Q: What does ML-r²SCAN give for Li7N2I (R3m)?
A: The electron band mass is 0.37 m_e.

Q: What does ML-r2SCAN+U+rVV10 give for Rb2TiAl2NiBr13 (I4mm)?
A: The electron band mass is 18.8 m_e.

Q: What does ML-r²SCAN give for Ba6Na2Mg3Ti6O22 (Fddd)?
A: The electron band mass is 1.26 m_e.

Q: What does ML-r²SCAN give for Bi4CoS7 (C2/m)?
A: The electron band mass is 4.6 m_e.

Q: What does ML-r2SCAN+rVV10 give for Rb2TlInSb2 (Ibam)?
A: The electron band mass is 0.40 m_e.

Q: What does ML-r²SCAN give for CsPSe2Br2 (Pnma)?
A: The electron band mass is 1.37 m_e.

Q: What does ML-r²SCAN give for Na7AlZn7Se7F10 (R3m)?
A: The electron band mass is 0.31 m_e.

Q: What does ML-r²SCAN give for ordered Sr0.125Ca0.875Zn2P2 (P1)?
A: The electron band mass is 0.48 m_e.

Task: estimate the ML-r2SCAN+U result for Ce2TiVBi2W4O16 (P-1).
Answer: electron band mass 3.8 m_e

Task: estimate the ML-r2SCAN+U+rVV10 result for CsReBrCl3O (C2).
Answer: electron band mass 8.0 m_e

Task: estimate the ML-r²SCAN result for Fr2Zn3O4 (Ibam).
Answer: electron band mass 0.274 m_e

Task: estimate the ML-r2SCAN+U+rVV10 result for Ni15FeSi8O32 (C2/m).
Answer: electron band mass 10.1 m_e

Task: estimate the ML-r2SCAN+rVV10 result for Rb2Th3PdBrCl9 (C2).
Answer: electron band mass 6.8 m_e

Task: estimate the ML-r²SCAN result for CaNa2CuF6 (P2_1/c).
Answer: electron band mass 35 m_e

Task: estimate the ML-r2SCAN+rVV10 result for CsK3Se2 (Pmc21).
Answer: electron band mass 0.31 m_e

Q: What does ML-r2SCAN, without spin-orbit coupling, over all directions give for Hf4Zn3CuO12 (P-1)?
A: The electron band mass is 11.2 m_e.